Estimates for ideal, clean interfaces

When IrGe(011) with a ZrSi(010) overlayer is calculated with ML-estimated r2SCAN+rVV10, the interfacial work of separation is 2.67 J/m^2. When Hf3AlN(010) with a Tb(0001) overlayer is calculated with ML-estimated r2SCAN+rVV10, the interfacial work of separation is 3.24 J/m^2. We ran ML-estimated r2SCAN+rVV10 on P63/mmc Cr2AlC(10-10) on Fm-3m LiI(100) (remark: this method failed a lab check: work of separation) and found that its interfacial work of separation is 0.32 J/m^2. We ran ML-estimated r2SCAN+rVV10 on Nb5Ge3(101) with an Au(111) overlayer and found that its interfacial work of separation is 3.01 J/m^2. When Cmcm ZrSi2(021) on F-43m BeTe(110) is calculated with ML-estimated r2SCAN+rVV10 (remark: this method failed a lab check: work of separation), the interfacial work of separation is 0.72 J/m^2. When Sn(100) on KBr(001) (rock salt structure) is calculated with ML-estimated r2SCAN+rVV10 (remark: this method failed a lab check: a work of adhesion's change between two substrates), the interfacial work of separation is 0.31 J/m^2. We ran ML-estimated r2SCAN+rVV10 on MgCu2(100) with a Li(100) overlayer and found that its interfacial work of separation is 2.06 J/m^2. When NbGa3(101) with a CuAl2(101) overlayer is calculated with ML-estimated r2SCAN+rVV10, the interfacial work of separation is 2.89 J/m^2. When LaCu2(0001) with a Nb3Pt(100) overlayer is calculated with ML-estimated r2SCAN+rVV10, the interfacial work of separation is 3.79 J/m^2. When RbLaS2(10-11) with a Hf(10-11) overlayer is calculated with ML-estimated r2SCAN+rVV10 (remark: this method failed a lab check: work of separation), the interfacial work of separation is 1.25 J/m^2. When CuGaS2(101) with a KF(100) overlayer is calculated with ML-estimated r2SCAN+rVV10, the interfacial work of separation is 0.31 J/m^2. We ran ML-estimated r2SCAN+rVV10 on P6/mmm MgB2(0001) on P-3m1 Rb2PtC2(11-20) (remark: this method failed a lab check: work of separation) and found that its interfacial work of separation is 1.25 J/m^2. When tetragonal ZrO2(100) with a HoS(100) overlayer is calculated with ML-estimated r2SCAN+rVV10 (remark: this method failed a lab check: work of separation), the interfacial work of separation is 1.28 J/m^2. We ran ML-estimated r2SCAN+rVV10 on I41md TaP(001) on Fm-3m GeTe(100) (remark: this method failed a lab check: work of separation) and found that its interfacial work of separation is 3.31 J/m^2. We ran ML-estimated r2SCAN+rVV10 on ZnWO4(110) with a Nb4O5(201) overlayer (remark: this method failed a lab check: work of separation) and found that its interfacial work of separation is 1.79 J/m^2. When Ba4Sb2O(101) with a Mg2V2O7(010) overlayer is calculated with ML-estimated r2SCAN+rVV10, the interfacial work of separation is 0.9 J/m^2. When Li(111) with a Rh2P(111) overlayer is calculated with ML-estimated r2SCAN+rVV10, the interfacial work of separation is 2.32 J/m^2. When R-3m RbNdS2(10-11) on I4/mmm Bi2O2Se(103) is calculated with ML-estimated r2SCAN+rVV10, the interfacial work of separation is 0.68 J/m^2. When TiAl(101) with a HoMg(100) overlayer is calculated with ML-estimated r2SCAN+rVV10, the interfacial work of separation is 2.56 J/m^2. When Li2CeP2(0001) with a CaO2H2(0001) overlayer is calculated with ML-estimated r2SCAN+rVV10, the interfacial work of separation is 0.52 J/m^2. We ran ML-estimated r2SCAN+rVV10 on Ru(10-11) with a La2BiO2(103) overlayer and found that its interfacial work of separation is 2.35 J/m^2. When Pbcm PbO(100) on Ibam SiS2(100) is calculated with ML-estimated r2SCAN+rVV10, the interfacial work of separation is 0.15 J/m^2. We ran ML-estimated r2SCAN+rVV10 on the CrB-structured TaB(111)–Pd(001) interface (remark: this method has passed no lab check, and failed one on pairs that react) and found that its interfacial work of separation is 4.89 J/m^2. When MgCu2(111) with a Ti3Ge(110) overlayer is calculated with ML-estimated r2SCAN+rVV10, the interfacial work of separation is 2.95 J/m^2. When Pt2Si(101) with a TbAs(100) overlayer is calculated with ML-estimated r2SCAN+rVV10, the interfacial work of separation is 1.76 J/m^2. When Cmcm ScGe2(010) on Fm-3m Au(111) is calculated with ML-estimated r2SCAN+rVV10, the interfacial work of separation is 2.5 J/m^2. We ran ML-estimated r2SCAN+rVV10 on the TaN(001) (rock salt type)–Pt(111) interface (remark: this method has passed no lab check, and failed one on pairs that react) and found that its interfacial work of separation is 4.34 J/m^2. When TiB2(10-12) with a VIr3(100) overlayer is calculated with ML-estimated r2SCAN+rVV10, the interfacial work of separation is 5.45 J/m^2. We ran ML-estimated r2SCAN+rVV10 on SrMoO4(112) with a V(110) overlayer (remark: this method failed a lab check: work of separation) and found that its interfacial work of separation is 2.6 J/m^2. When I4/mmm TiGa3(001) on Fm-3m ScSe(100) is calculated with ML-estimated r2SCAN+rVV10, the interfacial work of separation is 2.15 J/m^2. We ran ML-estimated r2SCAN+rVV10 on Fm-3m Rh(110) on Fm-3m PbF2(110) (remark: this method failed a lab check: work of separation) and found that its interfacial work of separation is 0.87 J/m^2. We ran ML-estimated r2SCAN+rVV10 on AgAlTe2(103) with a Pt(100) overlayer (remark: this method failed a lab check: work of separation) and found that its interfacial work of separation is 3.07 J/m^2.